{"compound": "tetragonal Cd3WN4", "space_group": "I-42m, no. 121", "system": "(1 0 0) facet, from the bulk band edges", "method": "ML-r²SCAN", "ionization energy [eV]": 5.2}